Formula, Method, Remark, Electron barrier [eV]
single-layer MoSi2N4 in contact with IrO2(110), ML-r2SCAN+rVV10 with HSE06 band edges, this method failed a lab check, 1.6
single-layer WSi2N4 in contact with AuIn2(111), ML-r2SCAN+rVV10 with HSE06 band edges, this method failed a lab check, 0.9
single-layer WSi2N4 in contact with Pb(111), ML-r2SCAN+rVV10 with HSE06 band edges, this method failed a lab check, 0.6
monolayer ZrSe2 on PtTe, ML-r2SCAN+rVV10 with HSE06 band edges, this method failed a lab check, 0.2
single-layer MoSe2 in contact with HfSiS, ML-r2SCAN+rVV10 with HSE06 band edges, this method failed a lab check, 1.0
single-layer arsenene in contact with Pt(111), ML-r2SCAN+rVV10 with HSE06 band edges, this method failed a lab check, 0.9
single-layer MoTe2 in contact with 1T-TaSe2, ML-r2SCAN+rVV10 with HSE06 band edges, this method failed a lab check, 1.1
single-layer ZrNCl in contact with RhTe2, ML-r2SCAN+rVV10 with HSE06 band edges, this method failed a lab check, 0.5